| Compound | Symmetry | Theory | Electron effective mass m* [m_e] |
|---|---|---|---|
| C6H5HgN5S2 | C2/c | ML-r2SCAN+rVV10 | 2.65 |
| monoclinic Ca₂BiCrO₆ | P2₁/m | ML-r2SCAN+U | 0.85 |